* tetragonal Mn2CoSi (I-4m2): ML-DFT-r2SCAN absorption of a small sphere in water (400 to 700 nm) 9.7 μm²/μm³
* trigonal CaTlCoF6 (P-31c): ML-r2SCAN+U magnetisation 0.197 T